Estimated by a model fitted to DFT

estimated HSE06 run on hafnon, HfSiO4, one Al atom in place of a host Hf atom in the first coordination shell of Y substituting for Hf finished: charge-neutral pair binding energy = 0.87 eV
ML-estimated HSE06 run on HfZrO4 (Pc), Ta in place of one Hf atom paired with a Mn_i interstitial, an ordered alloy finished: neutral complex dissociation energy = 0.87 eV
ML-predicted HSE06 run on bixbyite In2O3, Te-on-O substitution adjacent to the Be-on-In substitution finished: reaction energy gain for Be_In(+1) + Te_O(+4) → Be_In–Te_O(+5) = 4.09 eV
estimated HSE06 run on 4H-SiC, F_C-C_i pair finished: binding energy of the complex formed via F_C(+1) + C_i(0) → F_C–C_i(+1) = 4.32 eV
ML-HSE06 run on m-HfO2, In_Hf substitution next to a Hf vacancy finished: defect-pair binding energy for In_Hf(-1) + v_Hf(0) → In_Hf–v_Hf(-1) = 0.23 eV
ML-HSE06 run on alpha-quartz SiO2, vacancy of Si next to interstitial Cu finished: binding energy for all-neutral constituents = 6.6 eV
surrogate HSE06 run on silicon, iron interstitial defect paired with a vanadium interstitial defect finished: binding energy of the complex for Fe_{i}[0] + vanadium_{i}[1+] ⇌ (Fe_{i}–vanadium_{i})[1+] (positive = bound) = 0.66 eV
ML-estimated HSE06 run on wurtzite GaN, interstitial Li atom directly beside one Ag atom in place of a host Ga atom finished: binding energy (positive if they attract) (between neutral defects) = 3.16 eV
estimated HSE06 run on bulk 2H-WSe2, nearest-neighbour pair of Zr at a site normally held by W and a single B atom replacing W finished: stabilization energy of the pair in B_W(0) + Zr_W(-1) → B_W–Zr_W(-1) = 0.82 eV
ML-HSE06 run on corundum (Al2O3), Ca on Al's site next to Sr on Al's site finished: charge-conserving binding energy for Ca_Al(0) + Sr_Al(0) → Ca_Al–Sr_Al(0) = 0.93 eV
surrogate HSE06 run on SiGe, ordered as zinc blende (the real alloy is random), B_Ge-Zn_Si pair finished: charge-neutral pair binding energy = 0.16 eV
surrogate HSE06 run on rhombohedral LaAlO3 (R-3c), P substituting for O paired with Si in place of one La atom finished: binding energy (positive if they attract) (P_O(+5) + Si_La(+1) → P_O–Si_La(+6)) = 1.9 eV
estimated HSE06 run on beta-Si3N4 (P63/m), Re_Si-C_i complex finished: E_B (neutral) = 1.91 eV
ML-HSE06 run on orthorhombic Si2N2O, Mg_Si-Se_O complex finished: binding energy (positive if they attract) (Mg_Si(+1) + Se_O(+2) → Mg_Si–Se_O(+3)) = 4.67 eV